HfNbV$_5$Sb$_5$C$_{10}$ (P-3m1) by ML-r2SCAN meta-GGA → absorption of a small sphere in water (700 to 1350 nm) 5.31 μm²/μm³
La2Co2Ga3 (Cmcm) by ML-r2SCAN meta-GGA → absorption of a small sphere in water (700 to 1350 nm) 4.58 μm²/μm³
Pd3Ga (Pm-3m) by ML-r2SCAN meta-GGA → absorption of a small sphere in water (700 to 1350 nm) 4.17 μm²/μm³
Y$_2$SnGe$_2$ (P4/mbm) by ML-r2SCAN meta-GGA → absorption of a small sphere in water (700 to 1350 nm) 4.65 μm²/μm³
Ti4CoZn (P4/mmm) by ML-r2SCAN meta-GGA → absorption of a small sphere in water (700 to 1350 nm) 3.97 μm²/μm³
Sc$_4$Ni$_3$In$_{16}$ (P4/mmm) by ML-r2SCAN meta-GGA → absorption of a small sphere in water (700 to 1350 nm) 3.74 μm²/μm³
BaPt$_4$Ge (Fm-3m) by ML-r2SCAN meta-GGA → absorption of a small sphere in water (700 to 1350 nm) 4.83 μm²/μm³
Sr$_4$Cu$_3$C$_5$ (C2/m) by ML-r2SCAN meta-GGA → absorption of a small sphere in water (700 to 1350 nm) 11.4 μm²/μm³
Ta$_4$GeC$_2$Al (P-6m2) by ML-r2SCAN meta-GGA → absorption of a small sphere in water (700 to 1350 nm) 4.86 μm²/μm³
BiSb4Te2 (C2/m) by ML-r2SCAN meta-GGA → absorption of a small sphere in water (700 to 1350 nm) 2.34 μm²/μm³
V3Pd4P4 (Immm) by ML-r2SCAN meta-GGA → absorption of a small sphere in water (700 to 1350 nm) 4.56 μm²/μm³
Pd$_7$Zn (Fm-3m) by ML-r2SCAN meta-GGA → absorption of a small sphere in water (700 to 1350 nm) 3.05 μm²/μm³
Y2V2Ge2C (C2/m) by ML-r2SCAN meta-GGA → absorption of a small sphere in water (700 to 1350 nm) 5.36 μm²/μm³
Sc$_2$MgPt$_2$Ge$_3$ (Cm) by ML-r2SCAN meta-GGA → absorption of a small sphere in water (700 to 1350 nm) 4.70 μm²/μm³
Nb$_2$CrPd$_9$ (P4/mmm) by ML-r2SCAN meta-GGA → absorption of a small sphere in water (700 to 1350 nm) 2.46 μm²/μm³
Nd$_{10}$Cu$_3$Ir$_7$ (Pmmn) by ML-r2SCAN meta-GGA → absorption of a small sphere in water (700 to 1350 nm) 4.62 μm²/μm³
V$_6$CoCu$_2$Pd$_3$ (R-3m) by ML-r2SCAN meta-GGA → absorption of a small sphere in water (700 to 1350 nm) 3.76 μm²/μm³
Ca$_3$HfTi$_3$GaRh$_4$ (C222) by ML-r2SCAN meta-GGA → absorption of a small sphere in water (700 to 1350 nm) 5.82 μm²/μm³
Y3ZrSi2Ir2 (P63mc) by ML-r2SCAN meta-GGA → absorption of a small sphere in water (700 to 1350 nm) 5.38 μm²/μm³
CaFeAuSi2 (I-4m2) by ML-r2SCAN meta-GGA → absorption of a small sphere in water (700 to 1350 nm) 6.08 μm²/μm³
Co2Rh (I4/mmm) by ML-r2SCAN meta-GGA → absorption of a small sphere in water (700 to 1350 nm) 3.44 μm²/μm³
LaPt$_2$RuGa$_4$ (R-3m) by ML-r2SCAN meta-GGA → absorption of a small sphere in water (700 to 1350 nm) 5.71 μm²/μm³
SrPdCSb$_2$ (I-4m2) by ML-r2SCAN+rVV10 → absorption of a small sphere in water (700 to 1350 nm) 8.57 μm²/μm³
LaV$_2$Au$_4$ (I4/mmm) by ML-r2SCAN meta-GGA → absorption of a small sphere in water (700 to 1350 nm) 4.81 μm²/μm³
La$_3$Ni$_2$Ir$_7$ (R-3m) by ML-r2SCAN meta-GGA → absorption of a small sphere in water (700 to 1350 nm) 2.99 μm²/μm³
Nb2CoAu (P4/mmm) by ML-r2SCAN meta-GGA → absorption of a small sphere in water (700 to 1350 nm) 4.00 μm²/μm³
Zn5Ga2C12 (Immm) by ML-r2SCAN meta-GGA → absorption of a small sphere in water (700 to 1350 nm) 11.1 μm²/μm³
ScPt$_2$Zr (P4/n) by ML-r2SCAN meta-GGA → absorption of a small sphere in water (700 to 1350 nm) 5.21 μm²/μm³
Cu$_5$Si (C2/m) by ML-r2SCAN meta-GGA → absorption of a small sphere in water (700 to 1350 nm) 2.67 μm²/μm³
TbAgSn (P63mc) by ML-r2SCAN meta-GGA → absorption of a small sphere in water (700 to 1350 nm) 2.61 μm²/μm³
In$_3$Zn$_9$Ge$_2$ (Immm) by ML-r2SCAN meta-GGA → absorption of a small sphere in water (700 to 1350 nm) 1.40 μm²/μm³
HfY5Cu6 (P-4) by ML-r2SCAN meta-GGA → absorption of a small sphere in water (700 to 1350 nm) 6.76 μm²/μm³